Estimated by a model fitted to DFT

1. P2/c LuTaO4(010) on R-3m BaNiF6(10-10): ML-predicted r²SCAN+rVV10 work of separation 0.69 J/m²
2. TaGe<sub>2</sub>(10-10)/BaSnO<sub>3</sub>(100) interface: ML-predicted r²SCAN+rVV10 (remark: this method failed a lab check: work of separation) work of separation 2.37 J/m²
3. YZn(100)/Mo<sub>3</sub>Si(100) interface: ML-predicted r²SCAN+rVV10 work of separation 3.92 J/m²
4. Pd<sub>3</sub>S(001)/Cu<sub>3</sub>Au(111) interface: ML-predicted r²SCAN+rVV10 work of separation 2.33 J/m²